* Cd4BeMgSe3S3 (space group P-1, No. 2): ML-HSEsol predicted E_gap 2.37 eV
* NaSiH (space group P21/m, No. 11): ML-HSE06 hybrid DFT predicted E_gap 1.15 eV
* Bi11Cu2MnPr3 (space group P63/mcm, No. 193): ML-HSE06 hybrid DFT (remark: 4f levels left out) predicted E_gap 0.00 eV
* ZrMnSe3 (space group P4/nmm, No. 129): ML-HSE06 hybrid DFT predicted E_gap 0.03 eV
* Ba2Na3H11Pd2 (space group P63cm): ML-HSE06 hybrid DFT predicted E_gap 3.08 eV
* C18H12AtSb5O (space group P-1, No. 2): ML-HSE06 hybrid DFT predicted E_gap 1.96 eV
* BiPbNaO3 (space group P21/m, No. 11): ML-HSE06 hybrid DFT predicted E_gap 2.74 eV
* TlTbF4 (space group Cm, No. 8): ML-HSE06 hybrid DFT (remark: 4f levels left out) predicted E_gap 5.23 eV
* BaSn(AlO3)2 (space group R-3): ML-HSE06 hybrid DFT predicted E_gap 5.48 eV
* Lu2Si2O7 (space group Fd-3m): ML-DD-RSH-CAM with spin-orbit coupling predicted E_gap 8.08 eV
* Co3U3NaK2Se9 (space group C2, No. 5): ML-HSE06 hybrid DFT predicted E_gap 1.62 eV
* CaBa2F6 (space group P-3m1, No. 164): ML-HSE06 hybrid DFT predicted E_gap 9.23 eV
* BaPtBi2 (space group Cmcm): ML-HSE06 with spin-orbit coupling predicted E_gap 0.00 eV
* Re2Nb3As5O15 (space group P3m1, No. 156): ML-HSE06 hybrid DFT predicted E_gap 1.20 eV
* TaVCr2Te8 (space group R3c): ML-HSE06 hybrid DFT predicted E_gap 0.00 eV
* RhSbTe4 (space group P2/m, No. 10): ML-HSE06 hybrid DFT predicted E_gap 0.00 eV
* ZrNi2Si2 (space group Pmmm): ML-HSE06 hybrid DFT predicted E_gap 0.00 eV
* MnMgS3 (space group P63/mmc): ML-HSE06 hybrid DFT predicted E_gap 0.80 eV
* InCa2SbO6 (space group R-3, No. 148): ML-HSE06 hybrid DFT predicted E_gap 4.08 eV
* PbSrCl2F2 (space group P21/c, No. 14): ML-DD-r²SCANH with spin-orbit coupling predicted E_gap 6.15 eV
* C4H4O3N2 (space group P212121, No. 19): ML-HSE06 hybrid DFT predicted E_gap 4.58 eV
* LaLi6As3 (space group P2/c, No. 13): ML-HSE06 with spin-orbit coupling predicted E_gap 1.02 eV
* GaYSe4 (space group C2/c, No. 15): ML-HSE06 hybrid DFT predicted E_gap 1.63 eV
* WCe3N6 (space group Iba2, No. 45): ML-DD-r²SCANH with spin-orbit coupling predicted E_gap 2.11 eV
* CsTbMnS3 (space group P-1): ML-HSE06 hybrid DFT (remark: 4f levels left out) predicted E_gap 3.10 eV
* MnNb3Se8 (space group P-3m1): ML-HSE06 hybrid DFT predicted E_gap 0.00 eV
* ordered CaHf0.5Zr0.5Pd (space group P2, No. 3): ML-HSE06 hybrid DFT predicted E_gap 0.00 eV
* Na3Sb (space group P-6m2, No. 187): ML-HSE06 hybrid DFT predicted E_gap 0.72 eV
* C12H8N2O4Pd (space group Pnma, No. 62): ML-HSE06 hybrid DFT predicted E_gap 3.18 eV
* Bi4Hg12Ni5Zr2 (space group C2221, No. 20): ML-HSE06 hybrid DFT predicted E_gap 0.00 eV
* Ti10BaO15 (space group Cmce, No. 64): ML-HSE06 hybrid DFT predicted E_gap 1.04 eV
* GdPoCl (space group P4/nmm, No. 129): ML-GW (G₀W₀@r²SCAN) predicted E_gap 1.27 eV